Machine-learning estimates.

When Bi3Sc5O12 [No. 62] is calculated with ML-r2SCAN+rVV10, the Poisson's ratio σ is 0.287.